Neural-network predictions for real and hypothetical materials (not calculations).

We ran ML-r²SCAN on the (010) surface plane of Y4MnN5 (No. 47) and found that its electron work function is 2.68 eV.